formula & symmetry & theory & remark & highest phonon wavenumber at q = 0 (without LO–TO splitting) [cm⁻¹] \\
\hline
Mn$_{8}$Sb$_{16}$O$_{33}$ & P1 & ML-r²SCAN+U+rVV10 & without LO-TO splitting & 734 \\
MgPbGa$_{4}$O$_{8}$ & Imm2 & ML-r2SCAN & without LO-TO splitting & 789 \\
rubidium metaphosphate (RbPO$_{3}$) & P4mm & ML-r2SCAN & without LO-TO splitting & 1206 \\
Y$_{2}$ScSbO$_{7}$ & Imma & ML-r2SCAN & without LO-TO splitting & 798 \\
MgBe2Sb2 & P-3m1 & ML-r2SCAN & without LO-TO splitting & 422 \\
KYHP3Se10 & P-1 & ML-r2SCAN & without LO-TO splitting & 930 \\
YFe$_{12}$Re$_{2}$B$_{9}$ & C2 & ML-r2SCAN & without LO-TO splitting & 704 \\
Rb$_{3}$HgSe(SbSe$_{4}$) & Cm & ML-r2SCAN & without LO-TO splitting & 263 \\